CaZr0.75Sn0.25O3/SrHfO3 on SrTiO3(001) | an ML model of a dielectric-dependent hybrid + SOC (remark: this method failed a lab check) | conduction band step from CaZr₀.₇₅Sn₀.₂₅O₃ to SrHfO₃ -0.1 eV
cubic TeO₃ (No. 197), (100) facet | ML-r²SCAN | valence band maximum below the vacuum level 8.0 eV
amorphous Ni43Hf27Ta19Si11 oxide | ML-r²SCAN (remark: a learned potential made the glass) | static relative permittivity 14
cubic Mo (No. 229), dilute limit of Ga doping | ML-r²SCAN | dissolution energy from the elemental solute -0.2 eV
anti-CdI2-type Ta₂C(011̄1) covered by Pb(111) | ML-r2SCAN+rVV10 (remark: this method failed a lab check) | W_sep 1.8 J/m2
trigonal K₂TeF₆ (No. 159), S(Te) defect | ML-DD-RSH-CAM (remark: further charges may be stable) | charge-state transition level (0/−) referenced to the VBM 6.0 eV
amorphous B₀.₅₇Si₀.₂₄P₀.₁₉O₁.₈₁ | ML-r2SCAN+rVV10 (remark: a learned potential made the glass) | E_form -2.6 eV per atom
tetragonal Ba₄SnSb (No. 141), Sn_Sb + Sb_Sn antisite pair, charge: 0 | ML-r2SCAN+rVV10 | energy required to interchange two atoms on nearby lattice sites 0.1 eV
MoAu2 (P6/mmm) | ML-r2SCAN+rVV10 | E_f 0.1 eV per atom
1L-WSSe (Se side down)/Os(101̄0) | ML-r2SCAN+rVV10 | ideal work of separation (unrelaxed) 1.4 J/m2
hexagonal WN₂ (No. 187), Si(N) defect | an ML model of the study of a defect (r2SCAN, against HSE06's band edges) (remark: further charges may be stable) | mid-gap defect formation energy in the most favourable chemical-potential limit 6.6 eV
monoclinic LiBa₂La₅O₁₀ (No. 11) | ML-HSE06 | optical dielectric constant 3.9
orthorhombic Sr₁₅Zn₄Sn₄Rh₃ (No. 71) | ML-r2SCAN+rVV10 | estimated electronic band gap 0.0 eV
rhombohedral HAcO₂ (No. 166) | ML-r²SCAN | average electron effective mass 0.4 m_0
bilayer YCl₃ | ML-r2SCAN+rVV10 (remark: this method failed a lab check) | work of separation W_sep 0.15 J/m2
bilayer CrTeI | ML-r2SCAN+rVV10 (remark: this method failed a lab check) | work of separation W_sep 0.25 J/m2
tetragonal MgMn₃Ga₂ (No. 123) | ML-r²SCAN | modulus of elasticity in shear 49 GPa
rhombohedral Nd₄N₃ (No. 166), (0001) facet | ML-r²SCAN | surface energy γ 0.8 J/m2
Al0.25Ga0.75As0.375P0.625/InP on GaAs(001) | ML-HSE06 + SOC (remark: this method failed a lab check) | conduction band step from Al₀.₂₅Ga₀.₇₅As₀.₃₇₅P₀.₆₂₅ to InP -0.3 eV
amorphous silicon barium boron lanthanum oxynitride (Si₀.₈₄Ba₀.₀₈B₀.₀₄La₀.₀₄O₁.₃₂₁N₀.₃₇₃) | ML-r2SCAN+rVV10 (remark: a learned potential made the glass) | elastic modulus (E) 83 GPa
monoclinic AsSe₂ (No. 5), Cl(Se) defect | ML-HSE06 (remark: further charges may be stable) | charge-state transition level (+/0) referenced to the VBM 1.1 eV
triclinic Y₃ScGe₂Te₂S₆ (No. 1) | ML-r2SCAN+rVV10 | lattice contribution to the thermal conductivity at 300 K (directional average, single isotope per element, r2SCAN + BTE) 1.7 W/m-K
Be2GeO4 (I-4) | ML-r²SCAN | average electron effective mass 0.5 m_0
cubic Pd₆VO₈ (No. 225) | ML-r2SCAN+U (remark: without LO-TO splitting) | top zone-centre optical mode 673 1/cm